Calculated results with some random noise added

A substitutional Ca impurity at the Hf site neighboring an interstitial H atom in m-hafnium(IV) oxide was studied in approximate HSE (remark: the host may rearrange around Ca_Hf–H_i(+2); the host may rearrange around Ca_Hf(0)), where its complex binding energy for Fermi level at the host's own trapped hole's level (positive = bound) equals 0.07 eV.

Within approximate HSE, a substitutional Cl impurity at the O site neighboring a substitutional Cl impurity at the O site in beta-gallium sesquioxide (C2/m) is found to have a complex binding energy for Cl_O (q = +1) + Cl_O (q = +1) -> (Cl_O–Cl_O) (q = +2) (positive = bound) of 0.3 eV.